A fitted model's guesses:

ML-DFT (r2SCAN) predicts that non-crystalline Sn0.6W0.21Ga0.19O2.12 (remark: a learned potential made the glass) has a static dielectric constant ε0 of 13.5.
ML-r2SCAN+rVV10 with HSE06 band edges predicts that TaN(10-10) [P-6m2]/LaP(100) (remark: this method failed a lab check) has a ΦBn of -0.13 eV.
ML-DFT (r2SCAN) predicts that non-crystalline Zr0.54P0.31Sc0.15O2.08 (remark: a learned potential made the glass) has a static dielectric constant ε0 of 14.5.
ML-DFT (r2SCAN) gives Sr2FeCu3As4 [P-4m2] a formation enthalpy of -0.59 eV per atom.
ML-DFT (r2SCAN) predicts that Ac2TiO5 [Pnma, No. 62] has a K0 of 116 GPa.
ML-DFT (r2SCAN) predicts that a (101) slab of Er3CrS6 [Pnnm, No. 58] (from the bulk band edges) (remark: 4f levels left out) has a valence band maximum below the vacuum level of 5.92 eV.
ML-DFT (r2SCAN) gives non-crystalline B0.6Si0.24Al0.16O1.62 (remark: a learned potential made the glass) a static dielectric constant ε0 of 3.91.
ML-DFT (r2SCAN) gives Y7MnBC4 [P3] a plasma energy of 1.21 eV.